Surrogate-model predictions

| Compound | Theory | Remark | Result |
|---|---|---|---|
| Co₂MnAl (100) (Fm3̄m)/Zr (0001) (P6₃/mmc) interface | ML-predicted r2SCAN+rVV10 | - | work of interfacial separation 4.5 J m-2 |
| F-43m ZnTe(110) on I-42d ZnSnSb2(100) | ML-predicted r2SCAN+rVV10 | - | work of interfacial separation 0.4 J m-2 |
| SnO₂ (101) covered by CuPd (110) | ML-predicted r2SCAN+rVV10 | this method failed a lab check: a work of adhesion's change between two substrates | work of separation (WoS) 1.8 J m-2 |
| FeNi₃ (111) (Pm3̄m)/RuP₂ (010) (Pnnm) interface | ML-predicted r2SCAN+rVV10 | this method failed a lab check: work of separation | work of interfacial separation 3.6 J m-2 |
| ScPd₃ (110) (Pm3̄m)/NbIr (101) (P4/mmm) interface | ML-predicted r2SCAN+rVV10 | - | work of interfacial separation 3.7 J m-2 |
| Os(0001) on SnO(001) (litharge structure) | ML-predicted r2SCAN+rVV10 | this method failed a lab check: a work of adhesion's change between two substrates | work of separation (WoS) 1.7 J m-2 |
| YIr₂ (111) (Fd3̄m)/Si (100) (Fd3̄m) interface | ML-predicted r2SCAN+rVV10 | this method failed a lab check: work of separation | work of interfacial separation 4 J m-2 |
| WSi₂ (110) covered by Pt₃Sn (111) | ML-predicted r2SCAN+rVV10 | this method has passed no lab check, and failed one on pairs that react | work of separation (WoS) 3.6 J m-2 |
| MgB₄ (100) (Pnma)/CdSe (111)A (F4̄3m) interface | ML-predicted r2SCAN+rVV10 | - | work of interfacial separation 0.7 J m-2 |
| RbLaS₂ (101̄4) (R3̄m)/KSmS₂ (101̄4) (R3̄m) interface | ML-predicted r2SCAN+rVV10 | - | work of interfacial separation 1 J m-2 |
| Ti-ended CaTiO₃ (010) covered by Ru (0001) | ML-predicted r2SCAN+rVV10 | this method failed a lab check: a work of adhesion's change between two substrates | work of separation (WoS) 1.8 J m-2 |
| YPt₃ (100) (Pm3̄m)/Sn (110) (I4₁/amd) interface | ML-predicted r2SCAN+rVV10 | - | work of interfacial separation 3.4 J m-2 |